# Predictions of a model fitted to DFT for real and hypothetical materials (not calculations)

With ML-r2SCAN+rVV10, we obtain for Be₂ZnMgS₄ (I-4, tetragonal) a heat of formation of -1.23 eV/atom.
With ML-r2SCAN+rVV10, we obtain for ordered Ga₀.₂₅In₀.₇₅P (P2₁/c, monoclinic) a heat of formation of -0.36 eV/atom.
Calculations on Co₃Er₂Ge₅ (P2/m, monoclinic) with ML-r²SCAN yield a heat of formation of -0.51 eV/atom.
Calculations on Y₆SiAs₂S₃ (C2/m, monoclinic) with ML-r2SCAN+rVV10 yield a heat of formation of -1.95 eV/atom.